Crystal & Space group & Theory & Bandgap calculated with spin–orbit coupling (SOC) [eV] \\
\hline
Hf3Mn2Ru & P4/mmm & ML-HSE06 hybrid DFT & 0.0 \\
intermetallic PdIr$_2$Al$_8$ & #71 & ML-r2SCAN meta-GGA & 0.0 \\
Sr$_2$YSbO$_6$ & #148 & ML-HSE06 hybrid DFT & 5.9 \\
LaBeSbO5 & P222 & ML-r²SCANh & 4.8 \\
intermetallic Ca$_3$Au$_2$Sn$_9$ & #72 & ML-r2SCAN meta-GGA & 0.0 \\
Ca3ZrSi2Se9 & P21/c & ML-HSE06 hybrid DFT & 2.1 \\
C$_{16}$H$_{14}$N$_4$NiO$_6$S$_4$ & #2 & ML-HSE06 hybrid DFT & 2.0 \\
Al13Sn3 & Amm2 & ML-r2SCAN meta-GGA & 0.0 \\